Estimated by a model fitted to DFT

Formula  Space group  Case  Method  Remark  Result
GeO2  -  S interstitial in the -2 charge state, α-quartz  surrogate HSE06  -  migration energy 0.49 eV
MgO  Fm-3m  B_Mg substitutional defect and Te occupying one O site on neighbouring sites  surrogate HSE06  -  binding energy (attraction positive) for B_Mg(0) + Te_O(0) → B_Mg–Te_O(0) 1.82 eV
HfZrO4  Pc  one La atom in place of a host Hf atom directly beside a single P atom replacing Zr, an ordered alloy  ML-estimated HSE06  shallow levels aren't counted  CBM-referenced depth of ε(0/-2) 1.04 eV
beta-Ga2O3  C2/m  phosphorus atom occupying a gallium site next to tin in place of one gallium atom  surrogate HSE06  -  complex binding energy with E_F at the conduction band's bottom 0.24 eV
wurtzite GaN  -  interstitial O in the first coordination shell of Si substituting for N  estimated HSE06  -  fixed-charge binding energy (q = 0) 1.33 eV
C  Fd-3m  nearest-neighbor pair of strontium on the carbon site and silicon substituting for carbon  estimated HSE06  -  binding energy (positive if they attract) (Si_C(0) + Sr_C(0) → Si_C–Sr_C(0)) 1.9 eV
InP  F-43m  -1 state of H on interstitial sites, zinc-blende  surrogate r2SCAN  -  rate-limiting migration barrier 1.09 eV
ZrSiO4  I41/amd  Br on interstitial sites in the +1 charge state, zircon-type  ML-estimated HSE06  -  migration barrier 0.29 eV
zinc-blende SiGe  -  nearest-neighbor pair of Mg substituting for Si and Cu on the Ge site, an ordered alloy  surrogate HSE06  -  energy lowering upon pairing, Cu_Ge(-1) + Mg_Si(-2) → Cu_Ge–Mg_Si(-3) 0.03 eV
quartz (SiO2)  P3221  Sc on the Si sublattice next to interstitial F  estimated HSE06  shallow levels aren't counted  transition level below conduction band (0/-1) 5.67 eV
sphalerite ZnSe  -  Be on Zn's site next to Fe on Zn's site  ML-predicted HSE06  -  binding energy (Fermi level at the valence band's top) 0.09 eV
SnO2  P42/mnm  interstitial Fe atoms in the +2 charge state, rutile  ML-estimated HSE06  -  hopping barrier for long-range diffusion 0.57 eV
θ-Al2O3  -  Ta on Al's site next to Te on O's site  ML-predicted HSE06  -  pair binding energy (Ta_Al(+1) + Te_O(0) → Ta_Al–Te_O(+1)) 0.59 eV
4H-SiC  -  O-on-C substitution immediately neighbouring the N-on-Si substitution  surrogate HSE06  -  binding energy (positive if they attract) (N_Si(-1) + O_C(0) → N_Si–O_C(-1)) 2.67 eV
hexagonal La2O3  -  1NN complex of the Si_La substitutional defect with P occupying one La site  estimated HSE06  -  fixed-charge binding energy for P_La(0) + Si_La(+1) → P_La–Si_La(+1) 0.81 eV
w-AlN  -  Zn-on-Al substitution adjacent to an interstitial Be atom  ML-HSE06  shallow levels aren't counted  ε(+1/-1) above the valence band maximum 4.53 eV
β-Si3N4  -  gallium in place of one nitrogen atom next to an O_i interstitial  ML-HSE06  shallow levels aren't counted  (-1/-2) level measured from the valence band maximum 3.65 eV
zinc-blende ZnS  F-43m  As_Zn substitution next to chlorine at a sulfur site  ML-estimated HSE06  shallow levels aren't counted  thermodynamic charge transition level (+2/+1) from the valence band 1.49 eV
monoclinic HfO2  -  arsenic atom occupying a hafnium site paired with a S_O substitution  ML-HSE06  shallow levels aren't counted  energy of the +5/+3 transition below the conduction band bottom 4.31 eV
cubic Y2O3  Ia-3  extra Ni atom between lattice sites in the first coordination shell of B at a site normally held by Y  ML-predicted HSE06  shallow levels aren't counted  E(+2/+1) − E_VBM 2.07 eV
bixbyite Sc2O3  -  complex of La on the Sc site and a Ti_Sc substitution  ML-predicted HSE06  -  neutral binding energy 0.21 eV
B4 ZnO  -  Li on Zn's site next to Y on Zn's site  ML-predicted HSE06  -  complex binding energy for total charge 0 0.62 eV
boron arsenide  F$\bar{4}$3m  diffusion of interstitial vanadium, zinc-blende, singly positive  ML-predicted hybrid DFT (HSE06)  -  migration barrier 2.27 eV
romarchite (SnO)  -  C on O's site next to Ga on Sn's site  ML-estimated HSE06  -  binding energy for C_O(+4) + Ga_Sn(-1) → C_O–Ga_Sn(+3) 2.05 eV
GaAs  -  +3 state of Br interstitial, zinc-blende  estimated r2SCAN  -  activation energy for migration 1.54 eV
CaF2  Fm-3m  Nb_Ca substitutional defect in the first coordination shell of the Ge-on-Ca substitution  estimated HSE06  -  reaction energy gain for Ge_Ca(+2) + Nb_Ca(+2) → Ge_Ca–Nb_Ca(+4) -0.76 eV
monoclinic ZrO2  P21/c  nearest-neighbour pair of Al occupying one Zr site and the Si-on-Zr substitution  ML-estimated HSE06  -  binding energy at E_F = the conduction band's bottom 0.14 eV
diamond cubic Si  -  Cu atom at an interstitial site next to interstitial Cu  surrogate HSE06  shallow levels aren't counted  transition level for +2/+1 relative to the VBM 0.55 eV
In0.5Ga0.5As, with In and Ga in alternate (001) planes (the real alloy is mostly random)  -  Cu_In-Mg_In pair  ML-estimated HSE06  shallow levels aren't counted  ε(-1/-2) referenced to the valence band edge 0.31 eV
diamond-cubic Ge  Fd-3m  Au on Ge's site next to Mg on Ge's site  ML-predicted HSE06  -  defect-pair binding energy for Au_Ge(0) + Mg_Ge(-2) + 2 h⁺ → Au_Ge–Mg_Ge(0) 1.22 eV
zinc-blende BN  -  interstitial potassium beside beryllium at a boron site  ML-predicted HSE06  -  neutral binding energy 6.92 eV
zinc-blende CdTe  -  C on Te's site next to N on Te's site  surrogate HSE06  -  energy gain upon C_Te(-2) + N_Te(-1) → C_Te–N_Te(-3) -0.47 eV